At the ML-HSE06 level, the Be2BaSe3(112) surface (Immm, no. 71) (from the bulk band edges) shows a VBM depth below vacuum of 5.37 eV.
At the ML-r2SCAN+rVV10 level, CrY3Se6 (Ibca, no. 73) (at T = 300 K) shows a monoisotopic lattice thermal conductivity of 3.05 W/m·K.
At the ML-r2SCAN level, SbBi on a-HfO2 (remark: a learned potential made the glass; this method failed a lab check) shows an effective metal work function of 4.40 eV.
At the ML-optB86b-vdW level, PdAgSe3 (C2/m, no. 12) shows an E_f of -0.12 eV/atom.
According to ML-HSE06, the Si11As4(113) surface (P-4m2, no. 115) (from the bulk band edges) has a VBM depth below vacuum of 5.22 eV.
At the ML-r2SCAN+rVV10 level, Hf/Sc-doped La2O3 glass (15 cation % Hf and 9 cation % Sc) (remark: a learned potential made the glass) shows a Young modulus of 89 GPa.
At the ML-r2SCAN+rVV10 level, Pb2Fr2O3 (I213, no. 199) (remark: without LO-TO splitting) shows a highest optical phonon frequency at Γ of 558 cm-1.
According to ML-r2SCAN+rVV10, monolayer WSe2 on Fe(110) has a work of separation without relaxation of 1.19 J m-2.